Th4H17C9SN9 (P-1) by ML-r2SCAN+rVV10 → conduction-band effective mass 10 m₀
lanthanum silver germanide La6Ag23Ge (Fm-3m) by ML-r2SCAN → E_form -0.2 eV atom⁻¹
cubic TaC(100)/β-Lu2Si2O7(110) stack by ML-r2SCAN+rVV10 with HSE06 band edges (remark: this method failed a lab check) → n-type Schottky barrier 1.9 eV
1L-α-In2Se3 (tetrahedral In down)/PtTe interface by ML-r2SCAN+rVV10 with HSE06 band edges (remark: this method failed a lab check) → n-type Schottky barrier 0.8 eV